| crystal | symmetry | functional | best-axis ρλ [×10⁻¹⁶ Ω m²] |
|---|---|---|---|
| Cu8In9Mg9Pt10 | No. 119 | ML-DFT-r2SCAN | 12.2 |
| AgHf3N | No. 63 | ML-DFT-r2SCAN | 11.5 |
| Co2Mg2Si | No. 127 | ML-DFT-r2SCAN | 16.1 |
| Lu12O5Y5 | No. 107 | ML-DFT-r2SCAN | 29.0 |
| Y5Co2Al2 | Pbam | ML-DFT-r2SCAN | 27.8 |
| Hf4La2NiTa3 | No. 115 | ML-DFT-r2SCAN | 11.4 |
| ScAgAu2Ga2 | P-3m1 | ML-DFT-r2SCAN | 10.8 |
| BaCsMg11 | No. 12 | ML-DFT-r2SCAN | 16.9 |
| Ag3Al6Fe6GaZn6 | No. 115 | ML-DFT-r2SCAN | 16.5 |
| Mg4Sb3SnY2 | No. 115 | ML-DFT-r2SCAN | 18.0 |
| Ca2In3Rh | No. 194 | ML-DFT-r2SCAN | 17.2 |
| Ga3RhSi2U3 | No. 123 | ML-DFT-r2SCAN | 31.1 |
| AgLa2Zn2 | No. 127 | ML-DFT-r2SCAN | 13.5 |
| Fe7Ge4 | No. 194 | ML-DFT-r2SCAN | 19.1 |
| TmGaAl | P-6m2 | ML-DFT-r2SCAN | 11.6 |
| Ta3Ti | No. 123 | ML-DFT-r2SCAN | 5.47 |